Q: What does ML-DFT-PBEsol give for a (110)-oriented surface of Ti3Sc2Ga intermetallic in Cmmm?
A: The work function is 3.43 eV.

Task: estimate the ML-DFT-r2SCAN result for a (0001)-oriented surface of Ba4Th3SiP6Pd7 in P3.
Answer: work function 1.85 eV

Q: What does ML-DFT-r2SCAN give for a (010)-oriented surface of AlSn7N16 (aluminum tin nitride) in Immm?
A: The work function is 5.24 eV.

Task: estimate the ML-DFT-r2SCAN result for a (041)-oriented surface of Y5Ir intermetallic in Cmmm.
Answer: work function 2.97 eV

Task: estimate the ML-DFT-r2SCAN result for a (211)-oriented surface of Dy2BiO (dysprosium bismuth oxide) in P4/nmm.
Answer: work function 3.10 eV

Task: estimate the ML-r2SCAN+rVV10 result for a (001)-oriented surface of PrTe2S in Cmcm.
Answer: work function 5.03 eV

Q: What does ML-DFT-r2SCAN give for a (0001)-oriented surface of Ti3Rh2AuBN2 in P-3m1?
A: The work function is 4.85 eV.

Task: estimate the ML-r2SCAN+rVV10 result for the (013) surface of MgNiIn in Pnma.
Answer: work function 4.06 eV

Task: estimate the ML-DFT-r2SCAN result for a (112)-oriented surface of NbMnZn2 intermetallic in I4/mmm.
Answer: work function 4.47 eV

Q: What does ML-DFT-r2SCAN give for a (110)-oriented surface of Zr2Co5AlB2 (zirconium cobalt aluminum boride) in P4/mbm?
A: The work function is 3.95 eV.

Task: estimate the ML-DFT-r2SCAN result for a (110)-oriented surface of ZrNbBe2 intermetallic in Amm2.
Answer: work function 3.90 eV

Q: What does ML-DFT-r2SCAN give for a (001)-oriented surface of TiAsTe in Immm?
A: The work function is 5.06 eV.